Estimated by a model fitted to DFT

ML-estimated HSE06 gives sodium in place of one hafnium atom next to a vacant hafnium site in monoclinic HfO2 an energy gain upon Na_Hf(0) + v_Hf(0) → Na_Hf–v_Hf(0) of 1.56 eV.